Machine-learning estimates, not calculations

Pm-3m TbZn(110) on Fm-3m Au(110) was studied in estimated r²SCAN+rVV10, where its ideal work of separation equals 3.1 J m-2.
Nb2C(100) [Pnma] grown on GdNbO4(110) [C2/c] was studied in estimated r²SCAN+rVV10 (remark: this method failed a lab check: work of separation), where its ideal work of separation equals 2 J m-2.
Within estimated r²SCAN+rVV10, ScGe2(010) [Cmcm] grown on CrSb(10-10) [P63/mmc] is found to have an ideal work of separation of 1.6 J m-2.
Within estimated r²SCAN+rVV10, HgCdTe2(100) [P-4m2] [zincblende (110)] grown on BN(110) [F-43m] is found to have an ideal work of separation of 0.3 J m-2.